| compound | space group | system | method | remark | result |
|---|---|---|---|---|---|
| WPt$_5$Bi$_3$Ga$_2$Sr$_6$(001) slab | P$\bar{4}$m2 | - | ML-r²SCAN | - | WF 2.48 eV |
| SnSe(100) [Pnma]/CaTa$_4$O$_{11}$(11$\bar{2}$2) | - | - | ML-r²SCAN+rVV10 | this method failed a lab check | interfacial work of separation 0.56 J/m2 |
| amorphous Bi68B32 oxide | - | - | ML-r²SCAN+rVV10 | a learned potential made the glass | Young's modulus 45.7 GPa |
| Nb$_2$O$_5$(001)/SiC(110) [F$\bar{4}$3m], lattice match 2 | - | - | ML-r²SCAN+rVV10 | this method failed a lab check | interfacial work of separation 1.84 J/m2 |
| In$_2$Ge$_3$N$_4$ | P2/m | - | ML-r²SCAN | - | predicted band gap 0.00 eV |
| VMgBaF$_6$ | P312 | - | ML-r²SCAN+U | - | hole mass 41 m_e |
| V$_2$CoS$_4$ | Fd$\bar{3}$m | - | ML-r²SCAN | - | bare plasma frequency ω$_{pl}$ 1.06 eV |
| non-crystalline Te$_{0.91}$S$_{0.05}$Sb$_{0.04}$ | - | - | ML-r²SCAN+rVV10 | a learned potential made the glass | Young's modulus 19.2 GPa |
| BaHHf$_2$B$_2$O$_8$F | Cm | - | ML-r²SCAN | - | high-frequency dielectric constant ε$_∞$ (r2SCAN) 3.29 |
| Pt$_2$PdRuO$_6$ | Cmmm | - | ML-HSE | - | optical permittivity ε$_{opt}$ 9.0 |
| Sr-terminated SrSnO$_3$(010) covered by RuAl(110) | - | - | ML-r²SCAN+rVV10 | this method failed a lab check | interfacial work of separation 0.94 J/m2 |
| AlFe$_3$N$_4$ | Cm | N on the Fe site (NFe) | ML-HSE | further charges may be stable | (1-/0) charge transition level above the VBM 1.87 eV |
| SrNbNi2Ge2 | P4/nmm | - | ML-r²SCAN | - | shear modulus 44.0 GPa |
| a-Fe$_{0.48}$Nb$_{0.22}$P$_{0.19}$Si$_{0.11}$ | - | - | ML-r²SCAN | a learned potential made the glass | formation energy relative to the pure elements -0.28 eV atom⁻¹ |
| PdLaGeO | P4/nmm | neutral missing O atom (VO), O-rich | ML-r²SCAN | - | defect formation energy 5.65 eV |
| ZnGa3Co4As6 | Ama2 | - | ML-r²SCAN+rVV10, quasi-harmonic to first order | - | average linear CTE at 300 K (r2SCAN) 10.0 ×10⁻⁶ K⁻¹ |
| La$_{0.7}$Al$_{0.3}$O$_{1.5}$/1L WS$_2$ stack | - | - | ML-r²SCAN with hybrid band edges | a learned potential made the glass; this method failed a lab check | conduction band offset (insulator relative to the semiconductor) 3.32 eV |
| Y6RhI10 | P-1 | - | ML-r²SCAN+rVV10 | - | shear modulus 13.4 GPa |
| Ba2Al2Zn3Ga7Si4 | R3m | - | ML-r²SCAN | - | predicted band gap 0.00 eV |
| KSbH$_2$Cl$_8$ | P$\bar{1}$ | missing Cl atom (VCl) | ML-HSE | further charges may be stable | (0/1+) charge transition level above the VBM 2.19 eV |
| amorphous Ge70Ca19Ti11 oxide | - | - | ML-r²SCAN+rVV10 | a learned potential made the glass | formation energy relative to the pure elements -2.16 eV atom⁻¹ |
| amorphous Si47Al46Zr7 oxynitride with 34% N | - | - | ML-r²SCAN+rVV10 | a learned potential made the glass | formation energy relative to the pure elements -2.42 eV atom⁻¹ |
| Rb$_3$As$_4$OCl$_6$F$_7$(111) slab | P1 | - | ML-r²SCAN | - | surface energy σ 0.09 J/m2 |
| LiGaO$_2$(100) covered by Bi(0001) | - | - | ML-r²SCAN+rVV10 | this method failed a lab check | interfacial work of separation 0.66 J/m2 |